Estimated by a model fitted to DFT

Q: What does surrogate r2SCAN+rVV10 give for P4/mmm MnPt(110) on I-42d CuInS2(110) (remark: this method failed a lab check: work of separation)?
A: The work of separation W_sep is 1.64 J/m2.

Q: What does surrogate r2SCAN+rVV10 give for I4/mcm Co2B(110) on P4/mmm CoPt(101)?
A: The work of separation W_sep is 3.83 J/m2.

Q: What does surrogate r2SCAN+rVV10 give for Cmcm HfGe2(010) on R-3c PrAlO3(01-12) (remark: this method failed a lab check: work of separation)?
A: The work of separation W_sep is 1.59 J/m2.

Task: estimate the surrogate r2SCAN+rVV10 result for Be(0001) on Zr-ended ZrB2(0001) (aluminium diboride structure) (remark: this method has passed no lab check, and failed one on pairs that react).
Answer: work of separation W_sep 3.95 J/m2